Machine-learning estimates, not calculations

Calculations on a Ga atom occupying a Mo lattice site complexed with a Re atom occupying a Mo lattice site in 2H-moly disulfide (space group P63/mmc) with surrogate HSE06 yield a pair binding energy for E_F at the CBM (energy released on pairing) of 0.62 eV.
Calculations on a F atom occupying an O lattice site complexed with a Ta atom occupying an Al lattice site in alpha-aluminum(III) oxide (space group R-3c) with ML-predicted HSE06 (remark: shallow levels aren't counted) yield a triple donor level (+2/+3) below E_c of 3.98 eV.
With surrogate HSE06, we obtain for a Sc atom occupying a Zr lattice site complexed with a Zn atom occupying a Zr lattice site in monoclinic zirconium(IV) oxide (space group P21/c) a pair binding energy for E_F at the CBM (energy released on pairing) of -0.25 eV.
With ML-HSE06, we obtain for a Mo atom occupying a Hf lattice site complexed with H in an interstitial position in m-hafnium(IV) oxide (remark: shallow levels aren't counted) a double donor level (+1/+2) above E_v of 2.99 eV.
With ML-predicted HSE06, we obtain for a Hf antisite on the O site complexed with a Mn atom occupying a Zr lattice site in ordered Hf0.5Zr0.5O2 (space group Pc) (atomically ordered alloy) a pair binding energy for (Hf_O-Mn_Zr)⁺¹ formed from Hf_O⁺³ + Mn_Zr⁻² (energy released on pairing) of 3.58 eV.
Calculations on diffusion of O-site Cl via O vacancies in titanium(IV) oxide (TiO2) (space group P42/mnm) (rutile, 1+ charge state) with estimated r²SCAN yield a migration barrier of 2.5 eV.
Calculations on a Mg atom occupying an Al lattice site complexed with a Sn atom occupying an Al lattice site in wurtzite aluminium nitride (space group P63mc) with ML-estimated HSE06 yield a pair binding energy for (Mg_Al-Sn_Al)⁻² formed from Mg_Al⁻¹ + Sn_Al⁻¹ (energy released on pairing) of -0.32 eV.
With ML-estimated HSE06, we obtain for a Ga atom occupying an O lattice site complexed with a Si atom occupying an O lattice site in B4 zinc monoxide a pair binding energy for (Ga_O-Si_O)⁻¹ formed from Ga_O⁻¹ + Si_O⁰ (energy released on pairing) of 0.93 eV.
With ML-predicted HSE06, we obtain for Ca on W's site next to Re on W's site in 2H-WSe2 (space group P63/mmc) a pair binding energy for (Ca_W-Re_W)⁻¹ formed from Ca_W⁻² + Re_W⁺¹ (energy released on pairing) of 0.96 eV.
Calculations on O on Ge's site next to Se on Ge's site in diamond-cubic Ge (space group Fd-3m) with surrogate HSE06 yield a pair binding energy for E_F at the CBM (energy released on pairing) of 2.39 eV.
Calculations on Lu on Al's site next to Zn on Al's site in rhombohedral LaAlO3 (space group R-3c) with estimated HSE06 (remark: shallow levels aren't counted) yield a donor level (0/+1) above E_v of 0.56 eV.
Calculations on Mg on Al's site next to interstitial O in zinc-blende AlAs (space group F-43m) with ML-estimated HSE06 yield a pair binding energy for E_F at midgap (energy released on pairing) of 0.21 eV.
Calculations on an In atom occupying a Ga lattice site complexed with a Mo atom occupying a Ga lattice site in beta-gallium sesquioxide with ML-HSE06 (remark: shallow levels aren't counted) yield a triple donor level (+2/+3) above E_v of 1.31 eV.
Calculations on a vacancy complexed with Cu in an interstitial position in diamond cubic elemental silicon (space group Fd-3m) with estimated HSE06 yield a pair binding energy for (V_Si-Cu_i)⁻¹ formed from V_Si⁻² + Cu_i⁺¹ (energy released on pairing) of 2.03 eV.
With surrogate HSE06, we obtain for a C monovacancy complexed with Cu in an interstitial position in beta-carborundum a pair binding energy for (V_C-Cu_i)⁺² formed from V_C⁺¹ + Cu_i⁺¹ (energy released on pairing) of 1.18 eV.
With ML-predicted r²SCAN, we obtain for diffusion of O-site As via O vacancies in yttrium sesquioxide (Y2O3) (space group Ia-3) (bixbyite, 3+ charge state) a migration barrier of 1.86 eV.